Estimated by a model fitted to DFT

Ag on Hf's site next to Ca on Hf's site in monoclinic HfO2 (space group P21/c) was studied in ML-HSE06 hybrid DFT, where its pair binding energy (isolated defects minus complex) for Ag_Hf (q = -3) + Ca_Hf (q = -2) -> (Ag_Hf-Ca_Hf) (q = -5) equals -1.03 eV.

Within ML-predicted HSE06 hybrid DFT, the bismuth–chlorine complex (Bi_Si–Cl_C) in 4H-SiC is found to have a pair binding energy (isolated defects minus complex) for Bi_Si (q = +1) + Cl_C (q = +1) -> (Bi_Si-Cl_C) (q = +2) of 1.41 eV.

Within ML-predicted HSE06 hybrid DFT, Se on O's site next to Ti on Al's site in α-Al2O3 (space group R-3c) is found to have a pair binding energy (isolated defects minus complex) for Se_O (q = +3) + Ti_Al (q = +1) -> (Se_O-Ti_Al) (q = +4) of -0.95 eV.

Within ML-predicted HSE06 hybrid DFT, the titanium–vacancy pair moving on the silicon sublattice in Si (space group Fd3̄m) (diamond-cubic, 1- charge state) is found to have a migration barrier of 1.91 eV.

Within estimated HSE06 hybrid DFT, Be on Al's site next to interstitial N in wurtzite AlN (space group P63mc) is found to have a pair binding energy (isolated defects minus complex) for Be_Al (q = -1) + Nᵢ (q = 0) -> (Be_Al-Nᵢ) (q = -1) of 0.94 eV.